Surrogate-model predictions

the YPt₃ (110)/cubic BN (110) interface was studied in estimated r2SCAN+rVV10 (remark: this method failed a lab check: work of separation), where its W_sep equals 1.9 J m-2.
the Ni₂Si (100)/IrF₃ (101̄4) interface was studied in estimated r2SCAN+rVV10 (remark: this method failed a lab check: work of separation), where its W_sep equals 2.8 J m-2.
Within estimated r2SCAN+rVV10, P6/mmm AlB2(0001) on Fm-3m TaN(100) is found to have a W_sep of 3.4 J m-2.
Within estimated r2SCAN+rVV10, Hf(0001) on TiSi(110) (FeB structure) (remark: this method has passed no lab check, and failed one on pairs that react) is found to have a W_sep of 3.2 J m-2.
Within estimated r2SCAN+rVV10, the Ge (110)/cubic HfO₂ (110) interface is found to have a W_sep of 1 J m-2.
Within estimated r2SCAN+rVV10, the Pb (100)/AlB₂ (0001) interface is found to have a W_sep of 1.2 J m-2.
I4/mmm Sr3Ti2O7(001) on P4/nmm LaCuOS(102) was studied in estimated r2SCAN+rVV10, where its W_sep equals 1 J m-2.
Within estimated r2SCAN+rVV10, P63/mmc Ti2GaC(0001) on Pbcn Mo2C(010) is found to have a W_sep of 4.8 J m-2.